HfNiS (F-43m, cubic), temperature: 300; ML-r2SCAN; average LTC at 300 K excluding isotope scattering, from r2SCAN Boltzmann transport calculations: 9.2 W/mK
lead diselenide (Pa-3, cubic), temperature: 300; ML-r2SCAN; average LTC at 300 K excluding isotope scattering, from r2SCAN Boltzmann transport calculations: 0.52 W/mK